Calculated results with some random noise added

Interstitial H next to interstitial O in quartz (SiO2) in P3221 was studied in approximate HSE06, where its binding energy for H_i(+1) + O_i(0) → H_i–O_i(+1) equals 0.28 eV. The S_N-V_N complex in wurtzite AlN was studied in approximate HSE06, where its defect-pair binding energy for S_N(0) + v_N(-1) → S_N–v_N(-1) equals 1.86 eV. Nb substituting for Zr directly beside a single Sr atom replacing Zr in monoclinic ZrO2 was studied in approximate HSE06 (remark: the host may rearrange around Nb_Zr–Sr_Zr(+2); a lower state of Nb_Zr–Sr_Zr(+2) may be missing; the host may rearrange around Sr_Zr(0)), where its binding energy of the complex formed via Nb_Zr(+1) + Sr_Zr(0) + h⁺ → Nb_Zr–Sr_Zr(+2) equals 0.38 eV. Within approximate HSE06, K on the Sn sublattice and one Ga atom in place of a host Sn atom on neighbouring sites in litharge-type SnO is found to have a binding energy associated with Ga_Sn(+1) + K_Sn(-1) → Ga_Sn–K_Sn(0) of 0.62 eV. Within approximate HSE06, a complex of magnesium at an aluminum site and magnesium at an aluminum site in θ-Al2O3 is found to have a neutral complex dissociation energy of -0.26 eV. Within approximate HSE06, the 1NN complex of a single Sc atom replacing Ga with substitutional As on the N site in wurtzite GaN is found to have a binding energy (attraction positive) for As_N(0) + Sc_Ga(0) → As_N–Sc_Ga(0) of -0.52 eV. Within approximate HSE06, the 1NN complex of the As monovacancy with the C-on-As substitution in cubic AlAs is found to have a binding energy with pair and constituents neutral of 2.01 eV. Zr in place of one Hf atom paired with an O atom at an interstitial site in polar orthorhombic HfO2 in Pca21 was studied in approximate HSE06, where its binding energy (attraction positive) for Zr_Hf(0) + O_i(-2) → Zr_Hf–O_i(-2) equals 0.12 eV. A complex of phosphorus at an indium site and a selenium atom occupying a phosphorus site in zinc-blende InP was studied in approximate HSE06, where its fixed-charge binding energy (q = +1) equals 0.66 eV. Within approximate HSE06, Mg on the Si sublattice directly beside a single F interstitial in 4H-SiC is found to have a neutral binding energy of 3.48 eV. C substituting for As next to the H_i defect in zinc-blende GaAs in F-43m was studied in approximate HSE06, where its charge-neutral pair binding energy equals 2.9 eV. The Ga_Hf-Ga_Hf complex in HfZrO4 in Pc (an ordered alloy) was studied in approximate HSE06 (remark: the host may rearrange around Ga_Hf–Ga_Hf(0)), where its binding energy of the neutral pair equals 1.08 eV. Within approximate HSE06, the P-on-Ge substitution with substitutional B on the Ge site as its nearest neighbour in SiGe, ordered as zinc blende (the real alloy is random) is found to have a binding energy evaluated at the valence band's top of 0.14 eV. A nearest-neighbor pair of substitutional Hf on the Si sublattice and C at a N site in β-Si3N4 in P63/m was studied in approximate HSE06 (remark: some electrons of C_N–Hf_Si(-2) may be the host's own), where its stabilization energy of the pair in C_N(-1) + Hf_Si(-1) → C_N–Hf_Si(-2) equals -0.77 eV. Within approximate HSE06, Al on the La sublattice and H at an interstitial site side by side in hexagonal La2O3 is found to have a fixed-charge binding energy for Al_La(0) + H_i(-1) → Al_La–H_i(-1) of 0.14 eV. Substitutional Sn on the Ga site in the first coordination shell of Zn occupying one Ga site in crystalline InGaZnO4, with Ga and Zn ordered in rows was studied in approximate HSE06, where its defect-pair binding energy for Sn_Ga(+1) + Zn_Ga(0) → Sn_Ga–Zn_Ga(+1) equals 0.13 eV. Within approximate HSE06, F on O's site next to Zr on Y's site in bixbyite Y2O3 is found to have a binding energy (positive if they attract) (F_O(-1) + Zr_Y(+1) → F_O–Zr_Y(0)) of 0.27 eV. A complex of substitutional B on the Be sublattice and a H atom at an interstitial site in wurtzite BeO was studied in approximate HSE06, where its binding energy (positive if they attract) (B_Be(-1) + H_i(-1) → B_Be–H_i(-2)) equals 1.08 eV. Within approximate HSE06, Mg on B's site next to interstitial H in zinc-blende BN is found to have a pair binding energy at total charge -2 of 0.16 eV. Within approximate HSE06, silicon in place of one gallium atom paired with a Te_P substitution in zinc-blende GaP is found to have an energy released by the reaction Si_Ga(+1) + Te_P(+1) → Si_Ga–Te_P(+2) of -0.68 eV. The C_N-O_N pair in orthorhombic Si2N2O was studied in approximate HSE06, where its binding energy evaluated at the valence band's top equals -0.03 eV. Within approximate HSE06, the first-neighbour pair formed by a vacancy on the Te sublattice and a vacancy left by a missing Te atom in zinc-blende CdTe in F-43m is found to have a charge-conserving binding energy for v_Te(0) + v_Te(+2) → v_Te–v_Te(+2) of 0.05 eV. Within approximate HSE06, the 1NN complex of P on the S sublattice with Nb at a site normally held by Mo in molybdenite (MoS2) in P63/mmc is found to have a binding energy with the Fermi level at the valence band's top of -0.37 eV. The Si_B-V_B complex in c-BAs was studied in approximate HSE06, where its complex binding energy with E_F at the conduction band's bottom equals 1.5 eV.